A fitted model's guesses for known or invented materials (not first-principles results).

With ML-r2SCAN, we obtain for a MnCo3Au4(10-17) slab in #166 a surface energy of 1.2 J/m2.
With ML-r2SCAN, we obtain for a CaRhAs2(116) slab in #139 a surface energy of 0.7 J/m2.